These notes report only estimates from a machine-learned model of what the named methods would give, not calculations or measurements. Some random noise has been added.

The table lists the ML-HSE06 overall binding energy for a vacancy with one Mg and one As on neighbouring lattice sites in Si (Fd-3m) (remark: all defects neutral) as 4.4 eV.
Note that the ML-r2SCAN+rVV10 relaxed separation energy per unit area for Ir(001) bonded to Y2O3(110) (bixbyite structure) with 0.90 ML of H in between (remark: this method failed a lab check: a work of adhesion's change between two substrates) is 1.14 J/m².
We consider an interface holding 13.5 atoms of O per square nanometre between Tl(0001) and B-ended aluminium diboride-type TaB2(0001) (remark: this method has passed no lab check, and failed one on pairs that react), for which the ML-r2SCAN+rVV10 relaxed separation work is 1.0 J/m2.
System: an extra Cl atom between lattice sites with substitutional Ta on the Al site as its nearest neighbour in θ-Al2O3; functional: ML-HSE06; defect-pair binding energy (all species neutral, positive for attraction): 6.0 eV.
Evaluating the defect-pair binding energy for the first-neighbour pair formed by the Ba_Si substitutional defect and the V_C defect in 4H-SiC (remark: all defects neutral) with ML-HSE06 gives about 5.41 eV.
The ML-HSE06 prediction for the association energy (energy released on pairing, with all species neutral) of the S_i defect with Pd substituting for Ga as its nearest neighbour in Ga2O3 (C2/m) is 1.6 eV.
For B at an interstitial site adjacent to a single S interstitial in rutile SnO2, we find the ML-HSE06 neutral-pair binding energy to be 1.4 eV.
For a layer of Au(001) on a substrate of MnP-type NiSi(011) with Cr at 0.92 monolayer coverage sandwiched between them (remark: not checked against measurements), we find the ML-r2SCAN work of separation (relaxed separated slabs minus the joined interface, per unit area, with the impurity on its preferred side) to be 2.6 J/m².
Applied to polar orthorhombic hafnia-type ZrO2(100) covered first with O at an areal density of 11.7 nm^-2 and then with Nb(110) (remark: this method failed a lab check: a work of adhesion's change between two substrates), ML-r2SCAN+rVV10 gives the film-substrate work of separation (including relaxation, with the impurity remaining on the surface where it is more stable) as 1.5 J/m2.
The ML-HSE06 result for the neutral complex binding energy of an interstitial Au atom and S occupying one Si site side by side in SiGe, ordered as zinc blende (the real alloy is random) is 1.54 eV.
The ML-r2SCAN interface segregation energy (lowest-energy interface site minus semiconductor bulk site) for one Al atom in place of a host Si atom at the interface that Si(001) forms with Pt5Ga3 (remark: an idealized interface) is about -2.0 eV.
With exchange and correlation described by ML-HSE06, the neutral complex binding energy for substitutional Nb on the Si site adjacent to one Zn atom in an interstitial position in HfSiO4 (I41/amd) is 0.1 eV.
Result for the Ag(111)/Co2Si-type Ni2Si(210) interface after the addition of an amount of Cr equivalent to 3/4 ML (remark: this method has passed no lab check, and failed one on pairs that react), ML-r2SCAN+rVV10 level, interfacial work of separation: 2.5 J/m².
The ML-HSE06 data give the binding energy (drop in energy from two distant neutral defects to one neutral pair) for interstitial Al as a nearest neighbour of the Au_Si substitutional defect in SiGe as 1.9 eV.
